# Predictions of a model fitted to DFT for known or invented materials (not first-principles results)

| compound | case | theory | solution enthalpy referenced to the pure solute element [eV] |
|---|---|---|---|
| bcc W | isolated Mn solute atom | ML-r²SCAN | 0.63 |